Within ML-r2SCAN meta-GGA, the Cu2BeRuO6 (012) surface (P21/c) is found to have a specific surface energy of 1.03 J/m2.

Within ML-r²SCAN with HSE06 band edges, an oxygen interstitial in RaTc2O8 (C2/m) (in the growth regime where the defect forms most readily) (remark: further charges may be stable) is found to have a midgap formation energy of 2.21 eV.

Within ML-r²SCAN+rVV10 with HSE06 band edges, a substitutional chlorine impurity at the fluorine site in SbNF2 (Cmc21) (in the growth regime where the defect forms most readily) (remark: further charges may be stable) is found to have a midgap formation energy of 0.82 eV.

Within ML-HSE06+SOC, the InxGa1−xAs (x = 0.4375)/AlAs1−xPx (x = 0.25) heterojunction on Ge(110) (remark: this method failed a lab check) is found to have a conduction-band offset (second layer minus the first layer) of 0.29 eV.

The (01-12) surface of LuAlO3 (R-3c) (from the bulk band edges) was studied in ML-HSE06 hybrid DFT, where its ionization potential equals 6.43 eV.

Within ML-r²SCAN+rVV10, amorphous Ge-Se-Sb (24 at.% Se and 15 at.% Sb, balance Ge) (remark: a learned potential made the glass) is found to have an elastic modulus (E) of 49.1 GPa.

Within ML-r2SCAN meta-GGA, Cu8Au(BCo4N4)7(CoN)4 (P-42m) is found to have a predicted E_gap of 0.00 eV.

Im-3m Na(110) on I-42d CdSnP2(110) was studied in ML-r²SCAN+rVV10 with HSE06 band edges (remark: this method failed a lab check), where its n-type Schottky barrier equals 0.10 eV.

A vacant niobium site in Dion–Jacobson layered perovskite CsBa2Nb3O10 (in the growth regime where the defect forms most readily) was studied in ML-r²SCAN with HSE06 band edges (remark: further charges may be stable), where its midgap formation energy equals 3.89 eV.

The (31-2) surface of Zn4CoO5 (C2/m) (from the bulk band edges) was studied in ML-HSE06 hybrid DFT, where its ionization potential equals 5.43 eV.

Within ML-r2SCAN meta-GGA, the K12Li3CuCa4Mo12O48 (02-21) surface (R-3) is found to have a specific surface energy of 0.42 J/m2.

Within ML-HSE06+SOC, the InxGa1−xP (x = 0.875)/Zn0.75Cd0.25Se0.9375Te0.0625 heterojunction on Si0.03125Ge0.96875(110) (remark: this method failed a lab check) is found to have a conduction-band offset (second layer minus the first layer) of 0.02 eV.